# ML estimates for materials that may not exist (not calculations)

Calculations on non-crystalline GeAsSbS (atomic ratio Ge:As:Sb:S = 2:28:7:63) with ML-r2SCAN+D3 (remark: a learned potential made the glass) yield a formation energy of -0.09 eV atom⁻¹.

Calculations on non-crystalline Si–Mg–Ti–O–N (26.8 at.% Si, 6.9 at.% Mg, 2.5 at.% Ti, 60.7 at.% O and 3.2 at.% N) with ML-DFT (r2SCAN) (remark: a learned potential made the glass) yield a formation energy of -2.81 eV atom⁻¹.

Calculations on non-crystalline La–Te–Ti–O (21.8 at.% La, 11.1 at.% Te, 4.1 at.% Ti and 63 at.% O) with ML-DFT (r2SCAN) (remark: a learned potential made the glass) yield a formation energy of -2.81 eV atom⁻¹.

With ML-r2SCAN+D3, we obtain for non-crystalline GeSeS (atomic ratio Ge:Se:S = 59:29:12) (remark: a learned potential made the glass) a formation energy of -0.07 eV atom⁻¹.

With ML-r2SCAN+D3, we obtain for amorphous Si14Se53Sb33 (remark: a learned potential made the glass) a formation energy of -0.24 eV atom⁻¹.

With ML-DFT (r2SCAN), we obtain for non-crystalline Y–Si–Al–O (17.3 at.% Y, 15.5 at.% Si, 4.1 at.% Al and 63.1 at.% O) (remark: a learned potential made the glass) a formation energy of -3.38 eV atom⁻¹.

With ML-DFT (r2SCAN), we obtain for amorphous Al55Y24Si21 oxynitride with 7% N (remark: a learned potential made the glass) a formation energy of -3.11 eV atom⁻¹.

With ML-DFT (r2SCAN), we obtain for amorphous Ti56Si44 oxynitride with 35% N (remark: a learned potential made the glass) a formation energy of -2.22 eV atom⁻¹.

With ML-DFT (r2SCAN), we obtain for non-crystalline La–Si–Y–O–N (22.4 at.% La, 13.4 at.% Si, 4.9 at.% Y, 42.7 at.% O and 16.6 at.% N) (remark: a learned potential made the glass) a formation energy of -2.87 eV atom⁻¹.

Calculations on non-crystalline GaSiSeS (atomic ratio Ga:Si:Se:S = 7:8:67:18) with ML-r2SCAN+D3 (remark: a learned potential made the glass) yield a formation energy of -0.14 eV atom⁻¹.

Calculations on amorphous Al18Ga9Te73 with ML-r2SCAN+D3 (remark: a learned potential made the glass) yield a formation energy of -0.18 eV atom⁻¹.

With ML-DFT (r2SCAN), we obtain for non-crystalline Si–La–Ti–O–N (21.3 at.% Si, 17.3 at.% La, 1.6 at.% Ti, 35.9 at.% O and 23.9 at.% N) (remark: a learned potential made the glass) a formation energy of -2.52 eV atom⁻¹.

Calculations on non-crystalline GeTeSe (atomic ratio Ge:Te:Se = 20:64:16) with ML-r2SCAN+D3 (remark: a learned potential made the glass) yield a formation energy of 0.04 eV atom⁻¹.

Calculations on amorphous Si51La32Ti17 oxide with ML-DFT (r2SCAN) (remark: a learned potential made the glass) yield a formation energy of -3.24 eV atom⁻¹.

Calculations on non-crystalline Si–Y–Sc–O–N (20.4 at.% Si, 12.5 at.% Y, 4.9 at.% Sc, 52.9 at.% O and 9.3 at.% N) with ML-DFT (r2SCAN) (remark: a learned potential made the glass) yield a formation energy of -3.01 eV atom⁻¹.

With ML-DFT (r2SCAN), we obtain for non-crystalline Si–Y–Ti–O (28.4 at.% Si, 3 at.% Y, 2.4 at.% Ti and 66.2 at.% O) (remark: a learned potential made the glass) a formation energy of -3.01 eV atom⁻¹.

With ML-DFT (r2SCAN), we obtain for amorphous Si54La42Al4 oxynitride with 17% N (remark: a learned potential made the glass) a formation energy of -2.97 eV atom⁻¹.

With ML-r2SCAN+D3, we obtain for non-crystalline GaGeSiTeSe (atomic ratio Ga:Ge:Si:Te:Se = 23:21:10:33:13) (remark: a learned potential made the glass) a formation energy of -0.16 eV atom⁻¹.

Calculations on non-crystalline GeSiTeSe (atomic ratio Ge:Si:Te:Se = 40:39:18:3) with ML-r2SCAN+D3 (remark: a learned potential made the glass) yield a formation energy of -0.04 eV atom⁻¹.

Calculations on non-crystalline GaSbSeS (atomic ratio Ga:Sb:Se:S = 6:16:41:37) with ML-r2SCAN+D3 (remark: a learned potential made the glass) yield a formation energy of -0.09 eV atom⁻¹.

Calculations on non-crystalline GeSiSeS (atomic ratio Ge:Si:Se:S = 6:15:47:32) with ML-r2SCAN+D3 (remark: a learned potential made the glass) yield a formation energy of -0.25 eV atom⁻¹.

With ML-DFT (r2SCAN), we obtain for non-crystalline Si–Al–Y–O–N (28.5 at.% Si, 5.1 at.% Al, 2.5 at.% Y, 55 at.% O and 8.9 at.% N) (remark: a learned potential made the glass) a formation energy of -2.68 eV atom⁻¹.

Calculations on non-crystalline La–Al–Si–Ti–O (15.6 at.% La, 12.1 at.% Al, 8 at.% Si, 2.3 at.% Ti and 62 at.% O) with ML-DFT (r2SCAN) (remark: a learned potential made the glass) yield a formation energy of -3.38 eV atom⁻¹.

Calculations on amorphous As59Ta23Sc18 oxide with ML-DFT (r2SCAN) (remark: a learned potential made the glass) yield a formation energy of -2.44 eV atom⁻¹.

Calculations on amorphous Ge18Si13Te59Se10 with ML-r2SCAN+D3 (remark: a learned potential made the glass) yield a formation energy of 0.00 eV atom⁻¹.

With ML-r2SCAN+D3, we obtain for non-crystalline GaSbSeS (atomic ratio Ga:Sb:Se:S = 6:50:9:35) (remark: a learned potential made the glass) a formation energy of -0.18 eV atom⁻¹.

Calculations on amorphous Ge9Ga7Se47As37 with ML-r2SCAN+D3 (remark: a learned potential made the glass) yield a formation energy of -0.12 eV atom⁻¹.

Calculations on non-crystalline GaSbTeS (atomic ratio Ga:Sb:Te:S = 6:20:21:53) with ML-r2SCAN+D3 (remark: a learned potential made the glass) yield a formation energy of -0.14 eV atom⁻¹.

Calculations on non-crystalline Ti–Si–Sr–O–N (19.4 at.% Ti, 15.1 at.% Si, 4.3 at.% Sr, 37.4 at.% O and 23.9 at.% N) with ML-DFT (r2SCAN) (remark: a learned potential made the glass) yield a formation energy of -2.25 eV atom⁻¹.

Calculations on amorphous Te72La22Y6 oxide with ML-DFT (r2SCAN) (remark: a learned potential made the glass) yield a formation energy of -1.98 eV atom⁻¹.

Calculations on non-crystalline La–Si–Al–O (22.6 at.% La, 11.7 at.% Si, 3.4 at.% Al and 62.3 at.% O) with ML-DFT (r2SCAN) (remark: a learned potential made the glass) yield a formation energy of -3.46 eV atom⁻¹.

Calculations on non-crystalline Al–Ta–O–N (19.5 at.% Al, 15.4 at.% Ta, 59.9 at.% O and 5.2 at.% N) with ML-DFT (r2SCAN) (remark: a learned potential made the glass) yield a formation energy of -2.85 eV atom⁻¹.